Crystal, Space group, System, Theory, Remark, Result
PtFeIr2, P4/mmm, (115) surface, ML-RPBE, -, adsorption energy of CO by RPBE -1.82 eV
Be2CdGeSe3S, Cm, -, ML-r2SCAN, -, hole mass 0.52 m_e
AsSe2, C2, "arsenic–selenium anti-site defect pair, charge: 0", ML-r²SCAN+rVV10, -, energy to exchange two nearby atoms 0.91 eV
"β-(Al0.25Ga0.75)2O3/β-(Al0.625Ga0.375)2O3 interface, (−201) orientation, at the in-plane lattice constant of β-AlGaO3", -, -, an ML model of a dielectric-dependent hybrid + spin-orbit coupling, this method failed a lab check, hole barrier from the first layer into the second 0.27 eV
"Al0.75Ga0.25As0.375Sb0.625/InAsP (56.25% P) interface, (001) orientation, at the in-plane lattice constant of InAs", -, -, ML-HSE06 + spin-orbit coupling, this method failed a lab check, hole barrier from the first layer into the second 0.32 eV
K4HgCdAsP, R3m, Cd on P's site, ML-HSE06, further charges may be stable, transition level above valence band (+1/0) 0.74 eV
"In0.375Ga0.625As0.875Sb0.125/In0.0625Al0.5625Ga0.375As interface, (110) orientation, at the in-plane lattice constant of In0.9375Ga0.0625P", -, -, ML-HSE06 + spin-orbit coupling, this method failed a lab check, electron barrier from the first layer into the second 0.54 eV
glassy Ba19Sb18Te63, -, -, ML-r²SCAN+rVV10, a learned potential made the glass, Young's modulus 22.4 GPa
ThSmLaSe5, C2/m, -, ML-r2SCAN, -, bulk modulus 54 GPa
amorphous SiO2/HfO2 with an oxide layer of 75% Ac and 25% Mo, -, -, ML-r2SCAN, a learned potential made the glass; this method failed a lab check; the HfO2 is largely crystalline, threshold shift -0.528 V
amorphous Ta56Pd19Si13S12 oxide, -, -, ML-r²SCAN+rVV10, a learned potential made the glass, density 5.98 g/cm³
C12H11BrN4O2Pd, C2/m, -, ML-r²SCAN+rVV10, -, hole mass 7.5 m_e
Ga3FeAsRu5, Pnma, "neutral missing As atom, As-rich regime", ML-r2SCAN, -, defect formation energy 2.54 eV
(001)-oriented Ga3Dy5 surface, I4/mcm, -, ML-r2SCAN, -, surface energy 1.16 J/m²
(001)-oriented GaAl2Sn2 surface, Immm, -, ML-RPBE, -, adsorption energy of N by RPBE 0.30 eV
V6Si4O17, P1, "neutral missing O atom, O-rich regime", ML-r2SCAN, -, defect formation energy 5.31 eV
Sb7GaP8, F-43m, "P antisite on the Ga site, at the chemical potential limit most favorable to the defect", ML-r²SCAN+rVV10 with HSE06 band edges, further charges may be stable, formation energy with Fermi level in mid gap 0.90 eV
NbPa2AcSr2N2O8, P-1, -, ML-HSE06, -, predicted band gap 3.52 eV
(101)-oriented ordered SrTe0.8S0.2 surface, Immm, from the bulk band edges, ML-HSE06, -, ionization potential 4.83 eV
Ti2Ga on AlSb(110), -, -, ML-r2SCAN, -, interface energy 0.82 J/m²
La2GeS5, P2_1/c, -, ML-r2SCAN, -, shear modulus 28.1 GPa
AgNbO3, R-3c, -, ML-r2SCAN, -, electronic permittivity 6.83
(201)-oriented Sc3GeS2 surface, C2/m, -, ML-r2SCAN, -, work function 3.19 eV
LaSr2O4, C2, -, ML-r2SCAN, -, hole mass 5.8 m_e